# Estimates from a network trained on simulations for possibly hypothetical materials

At the ML-r2SCAN and r2SCAN+rVV10 level, BaSrZnP₂ in Cmc2₁ shows a reflectance below the gap of 0.24.